{"formula": "In0.0625Al0.1875Ga0.75As/In0.3125Al0.6875As0.625P0.375 on InP(001)", "xc": "ML-HSE06 + spin-orbit coupling", "remark": "this method failed a lab check", "band offset CBM(In0.3125Al0.6875As0.625P0.375) − CBM(In0.0625Al0.1875Ga0.75As) [eV]": 0.36}